Crystal; Space group; System; Theory; Result
BaTi8GeRu26MgO5; I4mm; (001) surface; ML-DFT-r2SCAN; hydrogen adsorption energy calculated with the r²SCAN functional -0.4 eV
Ba2InPbAu4; P3; (0001) surface; ML-RPBE; *CH3 adsorption energy ΔE from RPBE 0.9 eV
Fe5NiB2; I4/mcm; (105) surface; ML-RPBE; *OH adsorption energy ΔE from RPBE -0.7 eV
Fe9Ge7; Pm-3m; (110) surface; ML-RPBE; E_ads(H) from RPBE -0.4 eV
Ca2InAl3; Cm; (001) surface; ML-RPBE; E_ads(N) from RPBE -1.0 eV
La4CoSn; F-43m; (110) surface; an ML model of the study of adsorption in HSE06+D4 (starting from r²SCAN's structures); E_ads(H) from HSE06+D4 -1.1 eV
Ba2ZnGa3Ge4; P-43m; (100) surface; ML-RPBE; E_ads(H) from RPBE -0.1 eV
Mg2VN3; C2/c; (100) surface; ML-RPBE; E_ads(H) from RPBE -0.3 eV